Estimates for ideal, clean interfaces

With surrogate r2SCAN+rVV10, we obtain for tetragonal ZrO₂(001) on top of cubic NaBr(100) an ideal work of separation (W_sep) of 0.32 J/m².
Calculations on I41/amd YSi2(001) on R-3m NaRhO2(10-14) with surrogate r2SCAN+rVV10 (remark: this method failed a lab check: work of separation) yield an ideal work of separation (W_sep) of 1.92 J/m².